At the ML-r²SCAN with HSE06's shift level, amorphous Al0.66P0.34OxNy (N/(N+O) = 0.32) (remark: a learned potential made the glass; this method failed a lab check) shows an estimated Tauc gap of 5.3 eV. At the ML-r²SCAN level, ordered Al0.5InGa0.5Zn3O6 (Cm, No. 8) shows an energy of formation of -1.9 eV per atom. According to ML-r²SCAN, CaTaN (Fm-3c, No. 226) has a bulk modulus of 107 GPa. According to ML-r²SCAN, the CsSc2S3(01-12) surface (P-3m1, No. 164) has a work function of 2.3 eV. According to ML-r²SCAN+rVV10, the (Zn_Sn + Sn_Zn) defect complex in zinc tin diphosphide (ZnSnP2) (I-42d, No. 122) (charge: 0) has an energy to exchange two nearby atoms of 0.8 eV. At the ML-r²SCAN+rVV10 level, K4UTe5 (I4/m, No. 87) shows an energy of formation of -1.1 eV per atom. According to ML-r²SCAN, the HgGa4Sb4Te(11-20) surface (R3m, No. 160) has an adsorption energy of S by r2SCAN of -0.3 eV. At the ML-r²SCAN level, BaSr2SeO6 (R-3, No. 148) shows an energy of formation of -2.3 eV per atom. At the ML-r²SCAN+rVV10 level, K2NaZn2H5C4O14 (P21/c, No. 14) shows a hole mass of 11 m_e. According to ML-r²SCAN with HSE06 band edges, a substitutional N impurity at the C site in GeSi8C9 (P21/c, No. 14) (remark: further charges may be stable) has a transition level above valence band (+1/0) of 2.8 eV. At the ML-r²SCAN+rVV10 level, WN2 (P-6m2) shows a mean electron mass of 0.5 electron masses. According to ML-HSE06, amorphous Te23As77 (remark: a learned potential made the glass) has an estimated gap without tail states of 1.5 eV.